Estimates, from a fitted model

Columns: ML-estimated energy of formation [eV per atom]; ML-estimated Debye temperature [K]; ML-estimated thermal conductivity [W/(m K)]
Ga3V: -0.18 436 5.4
Ga22Nb: -0.09 268 23.3
Cd2Ge: 0.01 231 12.1
TaRb2F6: -3.27 213 1.26
WLiO3: -2.28 480 12.7
KGa(SiO3)2: -2.84 533 3.83
Cs2Se: -1.32 114 0.78
MnCr2C: -0.15 602 9.0
Ag0.9Cd0.1: -0.02 213 235
PtBa2O4 [I4/mmm, tetragonal]: -2.13 304 2.33
Sn2Y2Se7: -1.17 208 0.93
CuPO5.5H3.6Na0.4: -1.55 443 2.30
Co2O6: -0.63 372 6.9
Na6TaCl8: -1.89 244 1.09
BaCl2H4S2 [P21/c, monoclinic]: -1.09 205 1.00
INdO: -2.98 203 2.86
SbSeCl: -0.56 165 1.10
Sm3Ga2SiO4F11: -3.62 392 1.65
TeC: 0.67 205 8.8
Y3Si: -0.55 296 2.29
Be4Nb3 [R-3, rhombohedral]: -0.23 548 27.9
Be2CaNa3N3: -0.70 521 3.87
Co2MgAs [Fm-3m, cubic]: -0.31 386 17.6
FeAlPr2Br2O5: -2.89 335 2.97